# Values estimated by a neural network for known or invented materials

Calculations on Au in dilute solid solution in Pd [#225] with ML-r2SCAN yield a heat of solution from its element of -0.13 eV.
With ML-r2SCAN+rVV10 with HSE06 band edges, we obtain for the P3_121 Te(10-10)/F-43m GaN(100) interface a valence offset (film less substrate) of 2.23 eV.
Calculations on the I4/mmm La2O2Te(101)/Fd-3m Ge(110) interface with ML-r2SCAN+rVV10 with HSE06 band edges yield a valence offset (film less substrate) of -0.26 eV.
Calculations on the RuAl(110)–Mo-terminated MoC(0001) interface with ML-r2SCAN+rVV10 (remark: this method failed a lab check) yield a work of separation of 4.88 J/m².
Calculations on amorphous Zr53Sc23Si15Al9 oxide with ML-r2SCAN+rVV10 (remark: a learned potential made the glass) yield a density of 4.50 g/cm³.
Calculations on Y3Al9Pd2Au3 [#143] with ML-r2SCAN yield a formation energy of -0.75 eV/atom.
With ML-r2SCAN+rVV10, we obtain for the Be(0001)–TaSi2(10−11) interface (remark: this method failed a lab check) a work of separation of 2.79 J/m².
With ML-r2SCAN, we obtain for MnIr [#221] a formation energy of -0.43 eV/atom.
With ML-r2SCAN, we obtain for YV(BO3)2 [#148] a formation energy of -3.00 eV/atom.
Calculations on the Fm-3m SrO(100)/P31c Si3N4(10-10) interface with ML-r2SCAN+rVV10 with HSE06 band edges yield a valence offset (film less substrate) of -0.70 eV.
Calculations on PdAs2 on 4H-SiC(000-1) with ML-r2SCAN with HSE06 band edges (remark: this method failed a lab check) yield an electron barrier of 1.48 eV.
Calculations on LaTa in contact with SiO2 with ML-r2SCAN (remark: a learned potential made the glass; this method failed a lab check) yield an effective work function of 3.10 eV.
Calculations on the a-SiO2/a-HfO2 heterostructure with a ternary oxide interlayer of 75 cation% Ge and 25 cation% Rb with ML-r2SCAN (remark: a learned potential made the glass; this method failed a lab check; the HfO2 is largely crystalline) yield a threshold shift of -0.700 V.
With ML-r2SCAN, we obtain for Mn in dilute solid solution in Hf [#194] a heat of solution from its element of 0.42 eV.
Calculations on Hf3Zn4PdSe [P21/c] with ML-r2SCAN yield a phonon-limited resistivity at 300 K of 78 μΩ cm.
Calculations on a Fd-3m NdPt2(111)/Fd-3m La2Hf2O7(110) Schottky contact with ML-r2SCAN+rVV10 with HSE06 band edges (remark: this method failed a lab check; 4f levels left out) yield an electron barrier of 1.72 eV.